We used a machine-learned model to estimate what the named method would give for every value below; these are not calculations or measurements. Some random noise has been added.

For reference, the estimated HSE06 defect-defect binding energy for the Ru_i defect and the vanadium interstitial side by side in germanium (remark: all defects neutral) is about 1.67 eV.
Based on estimated HSE06, the pairing energy (isolated neutral defects minus neutral pair, positive if bound) for SiGe, ordered as zinc blende (the real alloy is random) containing one In atom in place of a host Si atom and Sn occupying one Si site as nearest neighbours is estimated at about 0.3 eV.
Question: For one Hf atom in place of a host Ge atom and the C-on-Ge substitution on neighbouring sites in SiGe (F-43m), what is the binding energy (neutral pair relative to its separate neutral parts, positive if bound) in estimated HSE06? Answer: about 0.00 eV.
For the complex formed when one C atom in an interstitial position joins the vacancy-dopant cluster Al3V in Si (remark: all defects neutral), the incremental interstitial binding energy expected from estimated HSE06 is 5.29 eV.
